Surrogate-model predictions

ML-predicted r2SCAN+rVV10 run on AlN(10-10) on a ferroelectric orthorhombic HfO2(110) substrate finished: work of separation = 2.9 J/m²